Estimates, from a fitted model

# ML-estimated Young's modulus [GPa]; ML-estimated Hill shear modulus [GPa]; ML-estimated heat of formation [eV/atom]
La₀.₁Ho₂.₉NbO₇ (lanthanum holmium niobium oxide): 197 78 -3.66
ZrNbTaTiVC₅: 463 192 -0.80
ZrPtO₄ (zirconium platinum oxide) [Pbcn]: 229 88 -2.18
AgGe₄HO₉: 91 33.8 -1.67
Pr₂Mn₁₇C₁.₇₂B₀.₀₅: 160 65 -0.14
Er₀.₆₆₇Yb₀.₆₂₇Ga₀.₀₄Lu₀.₆₆₇Si₂O₇: 193 69 -3.52
HfC₀.₉₀₉N₀.₀₅₈: 454 196 -1.13
SrSm₂Al₂S₇ (strontium samarium aluminum sulfide): 78 31.2 -1.99
Pt₀.₄₅Rh₀.₅₅ intermetallic: 287 113 -0.01
NbC₀.₃₈₅₆N₀.₅₇₈₄: 459 186 -1.00
Rh2.04Mn0.12Sb1.88: 159 61 -0.51
Nd3Pt2 [P4/mbm]: 52 18.5 -0.96
TmIH₂O₂: 55 22.8 -2.06
LaZrP (lanthanum zirconium phosphide): 110 42.2 -1.24
Ta₀.₅₄Fe₀.₂₇₆Au₀.₀₂₄Al₀.₁₆ intermetallic: 244 91 -0.21
TiCdSb (titanium cadmium antimonide): 96 36.5 -0.36